Values estimated by a neural network (not first-principles results):

| compound | symmetry | functional | remark | result |
|---|---|---|---|---|
| Tl10ZnK8 | P4/nnc | ML-HSE06 | - | predicted band gap 0.1 eV |
| VRuSe4 in bilayer form | - | ML-r²SCAN+rVV10 | this method failed a lab check | interlayer separation energy 0.38 J/m² |